Estimated by a model fitted to DFT

InGaZnO4 (space group P2/m), S at an O site paired with Si replacing a Zn atom, an ordered alloy by estimated HSE06 => neutral-state association energy -0.26 eV